Estimated by a model fitted to DFT

β-Ga2O3 [C2/m], substitutional C impurity at the O site adjacent to a vanadium interstitial by ML-estimated HSE06 hybrid DFT → E_bind (energy cost of separating the pair) for C_O^+4 + vanadium_i^+3 → (C_O–vanadium_i)^+7 -2.55 eV
wurtzite GaN, Be_Ga-Fe_i pair by surrogate HSE06 → binding energy (positive if they attract) (Be_Ga(-1) + Fe_i(+1) → Be_Ga–Fe_i(0)) 1.23 eV